# Neural-network predictions (not calculations)

## CaCo2O5(001) surface [Pbca]
ML-r2SCAN+rVV10 results
VBM depth below vacuum: 4.3 eV

## ZnPdVO4 [C2/m]
ML-DFT (r2SCAN) results
remark: without LO-TO splitting
highest optical phonon frequency at Γ: 755 cm^-1

## KW2SbO8(311) surface [P1], from the bulk band edges
ML-DFT (r2SCAN) results
VBM depth below vacuum: 7.4 eV

## HfCu4P4 [P-3m1], (0001) surface
ML-r2SCAN+rVV10 results
electron work function: 5.1 eV

## Rb8Hg4H4Cl15F5 [Cmc21]
ML-r2SCAN and r2SCAN+rVV10 results
ε_s: 7

## Li3InV2O8 [R3], absolute temperature 300 K
ML-DFT (r2SCAN) results
isotope-pure lattice thermal conductivity (LTC): 4 W/mK

## CuInCr4S8 [F-43m]
ML-r2SCAN+rVV10 results
m_h: 3.1 m₀

## cubic ScAl3(110)/tetragonal Cu2ZnGeSe4(001) interface
ML-r2SCAN+rVV10 results
remark: this method failed a lab check
work of separation: 1.8 J/m^2

## Ga0.5In0.5As/AlSb0.0625P0.9375 heterojunction (substrate: InAs(001))
ML-HSE06+SOC results
remark: this method failed a lab check
barrier height for electrons going from the first layer to the second layer: 0.4 eV

## Ti2MoAl3 [Cmmm]
ML-DFT (r2SCAN) results
B_0: 136 GPa

## YSbPo [P4/nmm], neutral Y vacancy, under yttrium-rich conditions
ML-DFT (r2SCAN) results
E_f: 4.8 eV

## SrLa2Y2Se6 [P63/mmc]
ML-r2SCAN+rVV10 results
bare plasma frequency ω_pl: 2.3 eV

## amorphous Ge40As9Te51
ML-r2SCAN+rVV10 results
remark: a learned potential made the glass
mass per unit volume: 5.4 g cm⁻³

## Cu2PoO4 [I41/a]
ML-r2SCAN+U results
remark: without LO-TO splitting
highest optical phonon frequency at Γ: 597 cm^-1

## NbVInCuGe2 [P-4]
ML-DFT (r2SCAN) results
shear modulus: 63 GPa

## In3Bi4Sb [P4/mmm]
ML-DFT (r2SCAN) results
estimated energy band gap: 0.0 eV